Machine-learning estimates, not calculations

Calculations on diffusion of interstitial zirconium in rutile SnO2 (P42/mnm) (q=+2) with ML-estimated r²SCAN yield a migration barrier of 1.51 eV.
Calculations on diffusion of the I_Te-Vac_Te complex in zinc-blende ZnTe (F-43m) (q=+2) with estimated r²SCAN yield a migration barrier of 1.78 eV.
With estimated r²SCAN, we obtain for diffusion of the I_O-Vac_O complex in rhombohedral LiTaO3 (R3c) (q=+3) a migration barrier of 2.57 eV.
With ML-r²SCAN, we obtain for diffusion of the P_O-Vac_O complex in polar orthorhombic HfO2 (Pca21) (q=+1) a migration barrier of 1.67 eV.
Calculations on diffusion of the Mo_C-Vac_C complex in diamond-cubic C (Fd-3m) (q=0) with ML-r²SCAN yield a migration barrier of 9.28 eV.
Calculations on Mo migration by the interstitial mechanism in InP (F-43m) (zinc-blende, charge +2) with ML-estimated HSE yield a migration barrier of 1.26 eV.
With ML-estimated r²SCAN, we obtain for W migration by the interstitial mechanism in Sc2O3 (Ia-3) (bixbyite, charge 0) a migration barrier of 2.28 eV.
Calculations on Ga migration by the interstitial mechanism in Si3N4 (P63/m) (β-phase, charge 0) with ML-predicted HSE yield a migration barrier of 0.27 eV.
Calculations on diffusion of interstitial argon in wurtzite ZnO (P63mc) (q=0) with surrogate HSE yield a migration barrier of 0.69 eV.
With surrogate r²SCAN, we obtain for Nb migration by the vacancy mechanism in Y2O3 (Ia-3) (bixbyite, on Y's site, paired with a vacancy of Y, charge -1) a migration barrier of 3.3 eV.
Calculations on diffusion of interstitial zinc in 4H-SiC (P63mc) (q=+1) with surrogate r²SCAN yield a migration barrier of 1.16 eV.
Calculations on diffusion of interstitial zirconium in cuprite Cu2O (Pn-3m) (q=+2) with ML-r²SCAN yield a migration barrier of 0.98 eV.
With ML-r²SCAN, we obtain for diffusion of interstitial magnesium in tetragonal ZrO2 (P42/nmc) (q=+2) a migration barrier of 2.12 eV.
With surrogate r²SCAN, we obtain for diffusion of interstitial sulfur in zinc-blende GaP (F-43m) (q=0) a migration barrier of 0.86 eV.
With estimated r²SCAN, we obtain for Au migration by the interstitial mechanism in HfZrO4 (Pc) (ordered ferroelectric, charge +1) a migration barrier of 1.25 eV.
Calculations on diffusion of the C_O-Vac_O complex in α-quartz SiO2 (P3221) (q=+2) with ML-r²SCAN yield a migration barrier of 3.5 eV.